Estimates, from a fitted model

For each compound: ML-estimated band gap [electronvolts]; ML-estimated volume per atom [Å³]; ML-estimated enthalpy of formation [eV/at.]; ML-estimated coefficient of linear thermal expansion [10⁻⁶/K]
Na2TeF2(SeO3)2 4.3 14.98 -1.56 25.7
Cs3EuP2O8 3.2 17.72 -2.81 16.3
LiCa0.8Ba0.2Sb 1.2 25.9 -1.02 18.1
Al0.2In0.8As 0.8 26.6 -0.36 5.3
Cd0.87Mg0.13Te 1.8 33.4 -0.57 5.1
HoSn2I3Cl4 2.9 32.6 -1.34 23.6
Mg2Sn0.85Ge0.15 0.36 25.2 -0.27 16.2
Cs0.69Rb0.31SnI3 1.4 44.5 -1.00 32.6